A machine-learned model estimated all of the following values to approximate the stated functional; they are not calculations or measurements. Some random noise has been added.

For the Mo/Si(110) heterointerface hosting S at an interstitial site (remark: an idealized interface), we find the surrogate r2SCAN energy of segregation (dopant at the optimal interface site minus dopant in the semiconductor) to be -3.19 eV.
What does surrogate r2SCAN give for the interfacial work of separation of an interface holding a sheet density of 9.3e14 H atoms per cm² between Ni(001) and BiOCl(001) (matlockite structure) (remark: not checked against measurements)? about 0.15 J/m2.
The surrogate HSE06 number for the defect-defect binding energy of the nearest-neighbour configuration of one F atom in an interstitial position and interstitial Zn in CdTe (remark: all defects neutral) is 1.6 eV.
With exchange and correlation described by surrogate HSE06, the association energy (energy released on pairing, with all species neutral) for the vanadium-on-C substitution and Hf occupying one C site on neighbouring sites in C is 2.2 eV.
